Ge28Sb26Se46 glass (at.%) by ML-r²SCAN with HSE06's shift (remark: a learned potential made the glass; this method failed a lab check) -> predicted Tauc gap 0.75 eV
(Y2O3)0.75(Al2O3)0.13(La2O3)0.12 glass by ML-r²SCAN with HSE06's shift (remark: a learned potential made the glass; this method failed a lab check) -> predicted Tauc gap 5.34 eV
amorphous Nb33Hf40Ag27 by ML-r²SCAN with HSE06's shift (remark: a learned potential made the glass; this method failed a lab check) -> predicted Tauc gap 2.44 eV
B38Te51Se11 glass (at.%) by ML-r²SCAN with HSE06's shift (remark: a learned potential made the glass; this method failed a lab check) -> predicted Tauc gap 1.26 eV